Rough figures, taken from calculations and perturbed at random.

As for Sb(i) migration in bixbyite Y2O3 (q=+5) (remark: r2SCAN's barrier changed by -0.42 eV from the smaller supercell to the larger, so it may not be converged in the cell's size; In r2SCAN a form with the displaced host atom further from the guest, or the host further rearranged, lies up to 0.3 eV below the lowest compact form), the migration barrier for 3D diffusion with approximate DFT-r2SCAN comes out at about 1.99 eV.
For the migration barrier for 3D diffusion of K(i) migration in bixbyite Y2O3 (q=+1), approximate DFT-r2SCAN yields about 1.6 eV.
If approximate DFT-r2SCAN is used for Cd in Ir at 550 K, the resulting Gibbs free energy of grain boundary segregation is about -0.7 eV.
Next is the a-HfO2/crystalline W3AlC4 interface, with 4.5 interfacial O atoms per nm² (remark: a learned potential made the glass), where approximate DFT-r2SCAN puts the work per unit area to separate the interface without relaxation at 3.61 J m-2.
In the approximate DFT-HSE06 description of Mg on Hf's site next to N on O's site in HfZrO4 (Pc, an ordered alloy) (remark: the host may rearrange around Mg_Hf–N_O(0)), the metastable (+1/0) defect level below the bottom of the conduction band is 3.3 eV.
Within approximate DFT-r2SCAN, the metastable (+1/0) defect level above the top of the valence band for the F(O)–F(O) pair in quartz (SiO2) (P3221, no. 154) comes to about 1.35 eV.
Applied to C on O's site next to Hf on Si's site in alpha-quartz SiO2 (P3221) (remark: C_O–Hf_Si(+2) may not be converged; C_O–Hf_Si(+1) may not be converged; the host may rearrange around C_O–Hf_Si(+1); the host may rearrange around C_O–Hf_Si(+2)), approximate DFT-HSE06 gives the (+2/+1) defect level above the top of the valence band as 2.5 eV.
The short answer is that the approximate DFT-HSE06 segregation energy from bulk Si0.5Ge0.5 for the Si0.5Ge0.5/Ge(001) heterojunction with an interfacial Ge or Si atom replaced by Zn (1.55×10¹⁴/cm²) (remark: the alloy is an ordered stand-in) is -0.37 eV.
For Pnma Sr2Ge(001) on Fd-3m C(100), the CBO (Sr2Ge − C) at the approximate r²SCAN+rVV10 with HSE06 band edges level of theory is about -4.7 eV.
We consider KMgH3 (100) covered by WSe2 (0001), for which the approximate r²SCAN+rVV10 work of separation per unit area is 0.33 J m-2.
For the barrier height ΦBp for CuS2 on ZnTe(001) (remark: this method failed its lab check), the approximate r²SCAN with HSE06 band edges value is about -0.43 eV.
The predicted CBO (InTaO4 − LuNiSb) for an InTaO4 (110)/LuNiSb (110) junction, using approximate r²SCAN+rVV10 with HSE06 band edges, is about 0.6 eV.
The CBO (CaCl2 − Ca4As2O) that approximate r²SCAN+rVV10 with HSE06 band edges assigns to a CaCl2 (100)/Ca4As2O (001) junction is about 1.4 eV.
The table lists the approximate r²SCAN (VASP, relaxed, force limit: 0.01) electron barrier height shift for the P-for-Si substitution in layer 1 of wide a-Ti0.50Si0.50/Si interface sample 6 (site 5, NN: 1 Ti + 4 Si) as about -0.06 eV.
In the case of the H(i)–Te(P) pair in GaP, the association energy (neutral pair from neutral constituents, > 0 is attractive) from approximate DFT-HSE06 is about 1.91 eV.
Entry for hydrogen in cobalt at 550 K: approximate DFT-r2SCAN Gibbs free energy of grain boundary segregation = about -0.15 eV.
Method: approximate r²SCAN+rVV10; property: energy per unit area to separate the interface into unrelaxed slabs; structure: 1L-HfSe2 in contact with Au (110); value: about 1.06 J m-2.
Using approximate HSE06 (VASP, unrelaxed), we find that the segregation energy relative to the bulk for a-Ti0.33(Si,Ge)0.67/Si0.5Ge0.5 interface model 2 with P_Ge in plane 4 (site 4, first shell of 1 Ge and 3 Si) is -0.37 eV.
